These calculated values have been blurred a little, so none is exact

At the approximate hybrid DFT (HSE06) level, the Mg-vacancy pair (Mg_{B}–V_{N}) in h-boron nitride in P6₃/mmc shows a binding energy E_b (energy released on pairing) for (Mg_{B}–V_{N})⁺¹ from Mg_{B}⁰ + V_{N}⁺¹ of 3.68 eV. According to approximate hybrid DFT (HSE06), the Si-Ti pair (Si_{In}–Ti_{In}) in c-indium oxide has a binding energy E_b (energy released on pairing) for (Si_{In}–Ti_{In})⁺³ from Si_{In}⁺¹ + Ti_{In}⁺¹ + h⁺ of 0.05 eV. According to approximate hybrid DFT (HSE06), the Ca-N pair (Ca_{La}–N_{O}) in rhombohedral lanthanum aluminate in R3̄c (remark: the host may rearrange around Ca_La–N_O(+1); the host may rearrange around N_O(+2)) has a binding energy E_b (energy released on pairing) for (Ca_{La}–N_{O})⁺¹ from Ca_{La}⁻¹ + N_{O}⁺² of 0.56 eV. According to approximate hybrid DFT (HSE06), the Al-In pair (Al_{Si}–In_{Si}) in diamond cubic silicon in Fd3̄m has a binding energy E_b (energy released on pairing) for E_F = E_v + E_g/2 of -0.36 eV. According to approximate hybrid DFT (HSE06), F on O's site next to interstitial H in wurtzite BeO in P63mc has a binding energy E_b (energy released on pairing) for E_F = E_v + E_g/2 of 0.18 eV. According to approximate hybrid DFT (HSE06), N on P's site next to Si on Ga's site in zinc-blende GaP in F-43m has a binding energy E_b (energy released on pairing) for neutral defects of 1.16 eV. According to approximate hybrid DFT (HSE06), Al on Si's site next to interstitial Na in alpha-quartz SiO2 in P3221 has a binding energy E_b (energy released on pairing) for (Al_{Si}–Naᵢ)⁰ from Al_{Si}⁻¹ + Naᵢ⁺¹ of 1.03 eV. At the approximate hybrid DFT (HSE06) level, the P-vacancy pair (P_{C}–V_{C}) in diamond (carbon) shows a binding energy E_b (energy released on pairing) for (P_{C}–V_{C})⁻¹ from P_{C}⁺¹ + V_{C}⁻² of 9.26 eV. At the approximate hybrid DFT (HSE06) level, the Ca-F pair (Ca_{Ga}–Fᵢ) in hexagonal gallium nitride (remark: Ca_Ga–F_i(0) can rearrange into a lower defect; Ca_Ga–F_i can rearrange into a lower defect; F_i can rearrange into a lower defect) shows a binding energy E_b (energy released on pairing) for (Ca_{Ga}–Fᵢ)⁰ from Ca_{Ga}⁻¹ + Fᵢ⁺¹ of 0.77 eV. At the approximate hybrid DFT (HSE06) level, the Be-Se pair (Be_{In}–Se_{P}) in zinc-blende indium phosphide shows a binding energy E_b (energy released on pairing) for neutral defects of 1.02 eV. At the approximate hybrid DFT (HSE06) level, Al on Si's site next to B on Si's site in Si2N2O in Cmc21 shows a binding energy E_b (energy released on pairing) for (Al_{Si}–B_{Si})⁰ from Al_{Si}⁰ + B_{Si}⁰ of 0.62 eV. At the approximate hybrid DFT (HSE06) level, the C-Si pair (C_{O}–Si_{Hf}) in m-hafnium oxide shows a binding energy E_b (energy released on pairing) for neutral defects of 2.26 eV.